# Estimates from a network trained on simulations for possibly hypothetical materials

Calculations on Co6ScLa2P3N3 (P1, #1) with ML-r2SCAN yield a plasma frequency of 1.64 eV.

Calculations on Y4Ti2AlV8Sb6Pd4 (I4mm, #107) with ML-r2SCAN yield a plasma frequency of 1.69 eV.

Calculations on Sn2PdIn6 (Pmma, #51) with ML-r2SCAN yield a plasma frequency of 5.45 eV.

With ML-r2SCAN, we obtain for Zn2Ni7Sc3 (R-3m, #166) a plasma frequency of 3.06 eV.

With ML-r2SCAN, we obtain for ScZrRhZn (P4mm) a plasma frequency of 3.57 eV.

Calculations on Be4NiTi (F-43m, #216) with ML-r2SCAN yield a plasma frequency of 2.90 eV.

Calculations on La2WAl (P4/mmm) with ML-r2SCAN yield a plasma frequency of 4.10 eV.

Calculations on In2Ag2Mg (Pmmn, #59) with ML-r2SCAN yield a plasma frequency of 6.63 eV.

With ML-r2SCAN, we obtain for CrLi2Ge (F-43m, #216) a plasma frequency of 4.49 eV.

Calculations on Al2YC2 (P321, #150) with ML-r2SCAN yield a plasma frequency of 3.81 eV.

Calculations on Y6PdBi2 (P-62m) with ML-r2SCAN+rVV10 yield a plasma frequency of 2.11 eV.

Calculations on LaAu2 (Imma) with ML-r2SCAN yield a plasma frequency of 4.16 eV.

With ML-r2SCAN, we obtain for GaPd2Sc4 (I-4, #82) a plasma frequency of 1.80 eV.

Calculations on Fe4AgNiCo2 (P-3m1, #164) with ML-r2SCAN yield a plasma frequency of 6.17 eV.

Calculations on Zn2CaSr (P4/mmm, #123) with ML-r2SCAN yield a plasma frequency of 5.30 eV.

Calculations on NbYbSiO5 (P-1, #2) with ML-r2SCAN yield a plasma frequency of 0.77 eV.